Estimates, from a fitted model

For each compound: ML-estimated second-order elastic constant C13 [GPa]; ML-estimated shear modulus G [GPa]; ML-estimated Debye temperature [kelvin]; ML-estimated formation enthalpy [eV/atom]; ML-estimated atomic volume Ω [Å³]
Hg0.7Zn0.3S is 48.3 21 197 -0.45 23.4
Fe$_{0.97}$Mg$_{0.03}$CO$_{3}$ is 77 46 520 -1.58 9.77
Pd$_{2}$Ag$_{3}$Ga$_{3}$Sr$_{4}$O$_{12}$ is 69 37 317 -1.91 14.54
Mo5SbB2 is 190 110 417 -0.26 13.41
Er0.95Ho0.05VO4 is 83 54 422 -3.20 13.15
As$_{0.04}$N$_{1.96}$ is 2.45 1.9 113 0.26 19.03
MnBrF is 20.3 17 235 -2.07 20.0
Rh$_{3}$Y is 125 62 297 -0.52 16.57
In$_{0.95}$Sb$_{0.05}$PS$_{4}$ is 22.3 13 226 -0.51 24.1
Ag$_{3}$InSe$_{3}$ is 33.3 13 154 -0.32 23.8
Ga0.1In0.9N is 105 61 400 -0.14 14.98
PtF$_{2}$ is 94 24 224 -1.22 13.64
PbPdO$_{3}$ is 71 35 272 -0.79 13.28
MgO2 (space group P42/mnm) is 69 90 823 -2.08 9.44
PdKSO$_{4}$ is 17.3 14 260 -1.55 16.12
Al$_{2}$Rb$_{7}$PF$_{18}$ is 18.1 14 261 -3.37 17.01
HgCa$_{15}$BaGe$_{2}$N$_{14}$ is 40.4 40 401 -0.93 17.27
Gd$_{3}$Si$_{4}$B$_{10}$Ni$_{29}$ is 138 90 416 -0.46 10.87
tetragonal W$_{2}$Ca$_{3}$N$_{6}$ (space group I4/mmm) is 70 62 389 -1.01 14.16
NiBPd$_{2}$F$_{11}$ is 24.4 19 278 -1.97 12.59
Y0.96Dy0.04 (space group P63/mmc) is 21.0 25 237 -0.09 33.1
Sn$_{3}$CdSe$_{2}$ is 28.1 19 184 -0.37 26.7
KCrHO4 is 14.7 10 272 -1.74 14.58
Cs0.25K0.75TmS2 is 25.6 30 276 -2.14 26.1
Cu$_{2}$BrF$_{9}$ is 16.1 12 236 -1.34 14.06
LiSmF4 (space group I41/a) is 54 33 369 -4.05 12.46
W$_{5}$Al$_{3}$ is 138 130 401 -0.09 15.13
Ce0.95Dy0.05 is 12.0 13 136 -0.07 33.0